Crystal & Symmetry & System & Functional & Remark & Result \\
\hline
MgTaO3 & Pbcn & (110) surface & ML-r2SCAN meta-GGA & - & surface energy per unit area 1.17 J/m^2 \\
F-43m ZnS(110) on Fm-3m SnF3(100) & - & - & ML-r2SCAN+rVV10 with HSE06 band edges & - & Ev(ZnS) - Ev(SnF3) 1.28 eV \\
HfGeAlOx glass (Hf:Ge:Al = 36:36:28) & - & - & ML-r2SCAN+rVV10 & a learned potential made the glass & formation energy per atom (E_form) -2.83 eV atom⁻¹ \\
cubic TaN(100) with a tetragonal NbRu(111) overlayer & - & - & ML-r2SCAN+rVV10 & this method failed a lab check & work of separation per unit area 3.72 J/m^2 \\
triclinic FeW(BO3)2 & P-1, #2 & - & ML-r2SCAN+U & - & me* 6.8 m0 \\
ZnTiSb2O6 & Pm & interstitial O, in the growth that favours it most & ML-r2SCAN with HSE06 band edges & further charges may be stable & defect formation enthalpy with the Fermi energy at midgap 1.46 eV \\
tetragonal I2MgO2Te2 & P-4m2, #115 & - & ML-HSEsol & - & predicted electronic band gap 0.46 eV \\
SiMgTiOx glass (Si:Mg:Ti = 58:38:4) & - & - & ML-r2SCAN meta-GGA & a learned potential made the glass & formation energy per atom (ΔEf) -2.92 eV atom⁻¹ \\
cubic Rh2MoGe & Fm-3m, #225 & neutral vacant Rh site, under rhodium-rich conditions & ML-r2SCAN meta-GGA & - & E_form 0.25 eV \\
Si-Sc-Sr-O-N glass (cation ratio Si:Sc:Sr = 64:30:6, N/(N+O) = 0.17) & - & - & ML-r2SCAN meta-GGA & a learned potential made the glass & formation energy per atom (ΔEf) -2.81 eV atom⁻¹ \\
monoclinic RbSi2AgS5 & P21, #4 & - & ML-r2SCAN+rVV10 & - & G 11.1 GPa \\
orthorhombic Lu2S3 (lutetium sulfide) & Pnma, #62 & (410)-oriented surface & ML-r2SCAN+rVV10 & - & valence band maximum below the vacuum level 5.93 eV \\
Ti3ZrPd4 & R-3m & - & ML-r2SCAN meta-GGA & - & bulk elastic modulus 152 GPa \\
P4/mmm TiAl(110) on F-43m BeS(100) & - & - & ML-r2SCAN+rVV10 with HSE06 band edges & this method failed a lab check & n-type barrier height 1.65 eV \\
ZrRh3/InAlP2(001) contact & - & - & ML-r2SCAN meta-GGA & - & interfacial energy γ -0.35 J/m^2 \\
monoclinic CaMgCu2Si2 & C2, #5 & - & ML-GGA-PBEsol & - & electron-phonon resistivity at 300 K 17.2 uOhm cm \\
CaAu5/AlP(110) contact & - & - & ML-r2SCAN meta-GGA & - & interfacial energy γ 0.41 J/m^2 \\
Ga–Se glass (49 at.% Ga and 51 at.% Se) & - & - & ML-HSE06 hybrid DFT & a learned potential made the glass & predicted electronic gap not counting tail states 2.55 eV \\
monoclinic ScSnSbS5 & C2/m, #12 & (001)-oriented surface, from the bulk band edges & ML-r2SCAN+rVV10 & - & valence band maximum below the vacuum level 6.06 eV \\
monoclinic BeV2O6 & C2, #5 & - & ML-r2SCAN meta-GGA & without LO-TO splitting & highest optical phonon frequency at Γ 1060 1/cm \\
orthorhombic Sr2Ag2BiP & Pmmn, #59 & (121)-oriented surface & ML-r2SCAN+rVV10 & - & surface energy per unit area 0.76 J/m^2 \\
tetragonal NpC (neptunium monocarbide) & P4/nmm, #129 & (102)-oriented surface & an ML model of the study of adsorption in HSE06+D4 (starting from r2SCAN's structures) & - & ΔE_ads of N (HSE06-D4) -1.92 eV \\
hexagonal ErAgGe & P63mc, #186 & (10-12)-oriented surface & ML-r2SCAN meta-GGA & - & r²SCAN adsorption energy of H -0.84 eV \\
BaSrGe4O6 & Cc & - & ML-HSE06 hybrid DFT & - & predicted electronic band gap 3.03 eV \\
orthorhombic NaZn9Mo6P4N19 & Pmc21, #26 & S-on-P substitution & ML-r2SCAN with HSE06 band edges & further charges may be stable & acceptor ionization energy (0/−) 1.18 eV \\
Sr2CaFeP2RuPb & Fm-3m & - & ML-r2SCAN meta-GGA & - & ωp 2.23 eV \\
tetragonal Ca5Ti4Ag & P4/mmm, #123 & - & ML-r2SCAN meta-GGA & - & formation energy from the elements 0.12 eV atom⁻¹ \\
W3Mo & P4/mmm & Mo and W on each other's sites, charge: 0 & ML-r2SCAN meta-GGA & - & site-exchange energy for two neighboring atoms -0.05 eV \\
rhombohedral RbLuO2(10-14)/BaTiN2(001) (P4/nmm) & - & - & ML-r2SCAN+rVV10 with HSE06 band edges & - & Ev(RbLuO2) - Ev(BaTiN2) -2.41 eV \\
trigonal Sc2Mn2InN3 & P-31m, #162 & - & ML-r2SCAN meta-GGA & - & bulk elastic modulus 132 GPa \\
interface of InxAl1−xN (x = 0.125) with In0.25Al0.5Ga0.25N (substrate: GaN(0001)) & - & - & ML-HSE06 + SOC & this method failed a lab check & Ec(In0.25Al0.5Ga0.25N) - Ec(In0.125Al0.875N) -0.80 eV \\
orthorhombic Ce3HfGe2N4F12 & Cmmm, #65 & - & ML-r2SCANh & - & ε(0) 16.4 \\